formula & symmetry & system & functional & remark & result \\
\hline
monoclinic Y$_2$Pd$_3$Cu$_2$ & C2/m & - & ML-r²SCAN & - & bare plasma frequency ω$_{pl}$ 4.14 eV \\
Ge$_{38}$Te$_{33}$Sb$_{29}$ glass & - & - & ML-r2SCAN+rVV10 & a learned potential made the glass & formation energy E$_f$ 0.10 eV/atom \\
cubic Sr$_8$ZrTi$_7$O$_{24}$ & F-43m & - & ML-r2SCANh & - & ion-clamped dielectric constant 5.04 \\
orthorhombic Cs$_2$ZrBi$_2$ & Ibam & neutral V$_{\mathrm{Zr}}$ defect, Zr-rich limit & ML-r²SCAN & - & ΔE$_f$ 2.41 eV \\
Al & Fm-3m & dilute Ni solute & ML-r²SCAN & - & heat of solution with respect to the pure elemental solute -0.92 eV \\
tetragonal Y$_6$FeCoAu & I4/mmm & (001) face & an ML model of the study of adsorption in HSE06 (starting from r2SCAN's structures) & - & DFT-HSE06 adsorption energy of atomic hydrogen -0.90 eV \\
rhodium (111)/MgB-terminated magnesium diboride (10−14) stack & - & - & ML-r2SCAN+rVV10 & this method failed a lab check & work of separation W$_{sep}$ 3.78 J/m² \\
rhombohedral CdIn$_4$As$_4$S & R3m & Sc$_{\mathrm{In}}$ defect & ML-r2SCAN+rVV10 with HSE06 band edges & further charges may be stable & ε(0/-) − E$_v$ 0.99 eV \\
monoclinic Hf$_6$H$_9$NO$_5$S & P2$_1$ & - & ML-r2SCAN+rVV10 & - & shear modulus μ 84 GPa \\
KNbSe2 & P63/mmc & - & ML-r2SCAN+rVV10 & - & direction-averaged phonon thermal conductivity of the isotopically pure crystal at 300 K from the Boltzmann transport equation with r2SCAN 8.8 W/(m·K) \\
cubic ordered Mg$_{0.75}$Zn$_{0.25}$Te & P-43m & neutral V$_{\mathrm{Zn}}$ defect, Zn-rich limit & ML-r2SCAN+rVV10 & - & ΔE$_f$ 3.38 eV \\
a-HfO$_2$/crystalline Nb$_3$ScN$_4$ interface, with 2 interfacial O atoms per nm² & - & - & ML-r²SCAN & a learned potential made the glass & work of adhesion W$_{ad}$ for rigid separation 3.79 J/m² \\
tantalum (110)/Sn-terminated strontium stannate (010) stack & - & - & ML-r2SCAN+rVV10 & this method failed a lab check & work of separation W$_{sep}$ 3.85 J/m² \\
BaB4O7 & Pmn21 & - & ML-r²SCAN & - & E$_{form}$ -2.79 eV/atom \\
cubic nickel titanium & Fm-3m & (100) face & an ML model of the study of adsorption in HSE06+D4 (starting from r2SCAN's structures) & - & H adsorption energy (HSE06+D4) -1.00 eV \\
interface of Ba$_{0.5}$Sr$_{0.5}$Sn$_{0.25}$Ti$_{0.75}$O$_3$ with sodium tantalate, pseudomorphic on AgNbO$_3$(001) & - & - & an ML model of a dielectric-dependent hybrid with spin–orbit coupling & this method failed a lab check & band offset VBM(first layer) − VBM(second layer) 0.34 eV \\
film of rhombohedral cesium oxide (0001) on orthorhombic antimony selenide (100) & - & - & ML-r2SCAN+rVV10 & this method failed a lab check & work of separation W$_{sep}$ 0.35 J/m² \\
tetragonal Zn$_4$MnTe$_4$Se & I-4 & - & ML-r2SCAN+rVV10 & without LO-TO splitting & highest optical phonon frequency at Γ 210 cm-1 \\
tetragonal BeCdSi$_2$P$_4$ & I-4 & - & ML-r2SCANh & - & static relative permittivity 10.6 \\
orthorhombic CsPrMnTe$_3$ & Cmcm & - & ML-r2SCAN+rVV10 & - & m$_e$* 1.61 m_e \\
LiCuCdGeS4 & Pna21 & - & ML-r2SCAN+rVV10 & - & E$_{form}$ -0.74 eV/atom \\
orthorhombic barium iodide (100) deposited on tetragonal silver gallium selenide (101) & - & - & ML-r2SCAN+rVV10 with HSE06 band edges & - & band offset VBM(film) − VBM(substrate) -1.07 eV \\
Pm-3m ZrIr3(111) on P-3m1 BaMg2Sb2(0001) & - & - & ML-r2SCAN+rVV10 & this method failed a lab check & work of separation W$_{sep}$ 2.26 J/m² \\
lanthanum monogermanide/3C-SiC (110) Schottky contact & - & - & ML-r2SCAN with HSE06 band edges & this method failed a lab check & Schottky barrier Φ$_n$ 0.62 eV \\